Task: estimate the ML-DFT-HSE06 result for monoclinic CsCaPu₂Sc₃O₅Br₂Cl₄ [Cm, no. 8].
Answer: estimated band gap Eg 1.36 eV